Properties predicted by machine learning for possibly hypothetical materials (not calculations):

We ran ML-DFT (r2SCAN) on amorphous Ta66Y34 oxide (remark: a learned potential made the glass) and found that its dielectric constant κ (static) is 18.9.
We ran ML-DFT (r2SCAN) on glassy Si26.1Al4.8Y4.1La2.2O50.2N12.5 (remark: a learned potential made the glass) and found that its dielectric constant κ (static) is 8.1.
We ran ML-DFT (r2SCAN) on glassy Hf-Al-Zr-O (cation ratio Hf:Al:Zr = 45:33:22) (remark: a learned potential made the glass) and found that its dielectric constant κ (static) is 17.0.
We ran ML-DFT (r2SCAN) on glassy Hf-B-Ge-O (cation ratio Hf:B:Ge = 64:31:5) (remark: a learned potential made the glass) and found that its dielectric constant κ (static) is 13.4.
We ran ML-DFT (r2SCAN) on glassy In/Si-doped ZnO (19 cation % In and 5 cation % Si) (remark: a learned potential made the glass) and found that its dielectric constant κ (static) is 12.8.
We ran ML-DFT (r2SCAN) on glassy Ga-Sn-B-O (cation ratio Ga:Sn:B = 52:39:9) (remark: a learned potential made the glass) and found that its dielectric constant κ (static) is 12.4.
When glassy scandium-titanium-arsenic-selenium (36 at.% Sc, 8 at.% Ti, 23 at.% As and 33 at.% Se) is calculated with ML-DFT (r2SCAN) (remark: a learned potential made the glass), the dielectric constant κ (static) is 19.8.
When glassy potassium-arsenic-selenium (49 at.% K, 18 at.% As and 33 at.% Se) is calculated with ML-DFT (r2SCAN) (remark: a learned potential made the glass), the dielectric constant κ (static) is 11.6.
When amorphous Ge45Si26Se29 is calculated with ML-DFT (r2SCAN) (remark: a learned potential made the glass), the dielectric constant κ (static) is 16.1.
When glassy antimony-selenium-sulfur (30 at.% Sb, 51 at.% Se and 19 at.% S) is calculated with ML-DFT (r2SCAN) (remark: a learned potential made the glass), the dielectric constant κ (static) is 21.9.
We ran ML-DFT (r2SCAN) on amorphous Si48C20Al17Sc15 oxide (remark: a learned potential made the glass) and found that its dielectric constant κ (static) is 5.66.
When glassy (Si0.48Ge0.4Zr0.12)O2 is calculated with ML-DFT (r2SCAN) (remark: a learned potential made the glass), the dielectric constant κ (static) is 5.52.